A machine-learned model estimated all of the following values to approximate the stated functional; they are not calculations or measurements. Some random noise has been added.

We report the estimated DFT-r2SCAN relaxed separation work (lower of the values for leaving the impurity on the film or on the substrate) for the Cr (110)/YOF (0001) junction incorporating 6.0 atoms/nm² of S (remark: not checked against measurements) as about 0.1 J/m².
Density functional theory with estimated DFT-r2SCAN puts the interface segregation energy (lowest-energy interface site minus semiconductor bulk site) for a single Fe interstitial at the interface that Si (111) forms with CaGe2 (remark: an idealized interface) at -0.9 eV.
The interstitial detachment energy (cost of moving the added interstitial far from the cluster, all species neutral) obtained with estimated DFT-HSE06 for the C interstitial held at a vacant site bordered by one In in substitutional positions in α-Ge is about 4.2 eV.
What does estimated DFT-r2SCAN give for the work of separation (relaxed, with the impurity staying on whichever surface gives the lower energy) of In (101) bonded to α-cristobalite-structured SiO2 (101) with F at a coverage of 1.11 ML in between (remark: not checked against measurements)? 0.1 J/m².
The estimated DFT-HSE06 number for the association energy (neutral defects, isolated defects minus complex) of the B–Fe complex (Bᵢ–Fe_{N}) in sinoite (N₂OSi₂) is about 5.91 eV.
Estimated work of separation (relaxed separated slabs minus the joined interface, per unit area, with the impurity on its preferred side) for the Bi (0001)/N-terminated tungsten carbide-structured TaN (10-12) interface with 1.3e15 S atoms per square centimetre (remark: not checked against measurements) (estimated DFT-r2SCAN): 0.2 J/m².
For the total complex binding energy (summed formation energies of the neutral constituents minus that of the neutral cluster) of a vacant site bordered by four Ge in substitutional positions in diamond cubic Si (Fd-3m), estimated DFT-HSE06 yields 1.9 eV.
Note that the estimated r²SCAN+rVV10 film-substrate work of separation (including relaxation, with the impurity remaining on the surface where it is more stable) for an interface holding 3.8 atoms of C per square nanometre between Cu (111) and Y2O3 (110) (remark: this method failed a lab check: a work of adhesion's change between two substrates) is 1.1 J/m².
